Surrogate-model predictions

Calculations on F-43m CuI(110) on Cmcm BaZnOS(010) with ML-r2SCAN+rVV10 yield a work of interfacial separation of 0.2 J/m2. Calculations on the tetragonal TiSb₂(112)/L12 HfIr₃(100) interface with ML-r2SCAN+rVV10 yield a work of interfacial separation of 4 J/m2. Calculations on the fcc Au(111)/hexagonal Zr(101̄1) interface with ML-r2SCAN+rVV10 yield a work of interfacial separation of 3.7 J/m2. Calculations on TiAl(101) in contact with C-terminated WC(0001) (tungsten carbide type) with ML-r2SCAN+rVV10 (remark: this method has passed no lab check, and failed one on pairs that react) yield a work of separation (WoS) of 7.8 J/m2.